These calculated values have been blurred a little, so none is exact

La on the Hf sublattice next to F substituting for O in monoclinic HfO2 was studied in approximate HSE06, where its defect-pair binding energy for F_O(-1) + La_Hf(-1) → F_O–La_Hf(-2) equals 0.53 eV.
Within approximate HSE06, a nearest-neighbor pair of substitutional Si on the Hf sublattice and an Al atom occupying a Hf site in HfZrO4 in Pc (an ordered alloy) is found to have a fixed-charge binding energy for Al_Hf(-1) + Si_Hf(0) → Al_Hf–Si_Hf(-1) of 0.67 eV.
A complex of beryllium in place of one boron atom and a C_N substitution in bulk hexagonal BN was studied in approximate HSE06, where its fixed-charge binding energy (q = -1) equals -1.25 eV.
Within approximate HSE06, a Mg atom occupying a Si site beside a C_Si substitution in 4H-SiC is found to have an energy released by the reaction C_Si(0) + Mg_Si(-1) → C_Si–Mg_Si(-1) of 0.19 eV.
Within approximate HSE06, P in place of one Si atom beside a C_N substitution in β-Si3N4 is found to have an energy lowering upon pairing, C_N(0) + P_Si(+1) → C_N–P_Si(+1) of 0.16 eV.
Within approximate HSE06, the Be-on-In substitution and substitutional Be on the In site side by side in zinc-blende InP in F-43m (remark: the host may rearrange around Be_In–Be_In(0)) is found to have a fixed-charge binding energy for Be_In(-1) + Be_In(-1) + 2 h⁺ → Be_In–Be_In(0) of 0.38 eV.
Within approximate HSE06, interstitial C beside Te replacing a Si atom in silicon (remark: the host may rearrange around Te_Si–C_i(0)) is found to have a binding energy for all-neutral constituents of 1.52 eV.
The nearest-neighbour pair of one O atom in an interstitial position and the P-on-Si substitution in α-quartz SiO2 was studied in approximate HSE06, where its energy gain upon P_Si(+1) + O_i(0) → P_Si–O_i(+1) equals 0.11 eV.
The Si_In-Ti_In pair in bixbyite In2O3 in Ia-3 was studied in approximate HSE06, where its fixed-charge binding energy for Si_In(+1) + Ti_In(+1) + h⁺ → Si_In–Ti_In(+3) equals -0.02 eV.
Si on Y's site next to a vacancy of O in C-type Y2O3 was studied in approximate HSE06 (remark: some electrons of Si_Y(-2) may be the host's own), where its energy gain upon Si_Y(-2) + v_O(-1) → Si_Y–v_O(-3) equals 1.34 eV.
C at an O site next to N in place of one O atom in monoclinic ZrO2 was studied in approximate HSE06 (remark: C_O–N_O(+7) may not be converged; C_O(+6) may not be converged; a level of C_O–N_O may be missing), where its binding energy (positive if they attract) (C_O(+6) + N_O(+1) → C_O–N_O(+7)) equals 0.62 eV.
The Al_Ga-F_O complex in InGaZnO4 in P2/m (an ordered alloy) was studied in approximate HSE06, where its binding energy with the Fermi level at the valence band's top equals 0.24 eV.
One Zn atom in place of a host Ga atom in the first coordination shell of one Cd atom in place of a host Ga atom in cubic GaP was studied in approximate HSE06, where its binding energy (positive if they attract) (between neutral defects) equals -0.14 eV.
Within approximate HSE06, the V_Ga-H_i pair in β-Ga2O3 (remark: v_Ga–H_i can rearrange into a lower defect; v_Ga can rearrange into a lower defect) is found to have a binding energy (positive if they attract) (Fermi level at the conduction band's bottom) of 2.64 eV.
Within approximate HSE06, the Si_C-V_C pair in C in Fd-3m is found to have a binding energy (positive if they attract) (Si_C(0) + v_C(0) → Si_C–v_C(0)) of 4.92 eV.
The S_N-Y_Al complex in wurtzite AlN was studied in approximate HSE06, where its neutral complex dissociation energy equals -0.31 eV.
Within approximate HSE06, C on As's site next to Si on As's site in zinc-blende GaAs is found to have a binding energy, neutral complex from neutral partners of 0.07 eV.
The B_Ga-Be_i pair in hexagonal GaN was studied in approximate HSE06, where its binding energy for all-neutral constituents equals 1.67 eV.
Within approximate HSE06, F at a S site next to Ti substituting for Mo in 2H-MoS2 in P63/mmc is found to have an association energy for F_S(0) + Ti_Mo(-1) → F_S–Ti_Mo(-1) of 1.28 eV.
Within approximate HSE06, P occupying one Si site and the Y_Zr substitutional defect on neighbouring sites in ZrSiO4 in I41/amd is found to have a neutral complex dissociation energy of 6.05 eV.
The C_Si-H_i pair in SiGe, ordered as zinc blende (the real alloy is random) was studied in approximate HSE06 (remark: C_Si–H_i(-1) can rearrange into a lower defect; C_Si–H_i can rearrange into a lower defect; C_Si(0) can rearrange into a lower defect), where its binding energy of the complex formed via C_Si(0) + H_i(-1) → C_Si–H_i(-1) equals 1.14 eV.
A complex of F substituting for O and a vacancy left by a missing O atom at nearest-neighbour separation in tetragonal GeO2 was studied in approximate HSE06, where its binding energy for E_F pinned at the valence band's top equals -0.43 eV.
Within approximate HSE06, the V_W defect in the first coordination shell of Nb occupying one W site in 2H-WSe2 is found to have a reaction energy gain for Nb_W(-1) + v_W(0) + h⁺ → Nb_W–v_W(0) of 0.71 eV.
A nearest-neighbor pair of silicon at a zinc site and gallium replacing a zinc atom in wurtzite ZnO was studied in approximate HSE06, where its binding energy evaluated at the valence band's top equals -0.88 eV.